Surrogate-model predictions

1. tetragonal BaTiO3(100) deposited on BaTe3(001): ML-r²SCAN+rVV10 work of separation 0.4 J m-2
2. Cr2AlC(10-10) deposited on PdAs2(110): ML-r²SCAN+rVV10 work of separation 1.8 J m-2